Values estimated by a neural network for known or invented materials (not simulated directly):

[ML-r2SCAN+rVV10] triclinic Be3Ta3Mg3Se8 (110) (P1): IP = 4.3 eV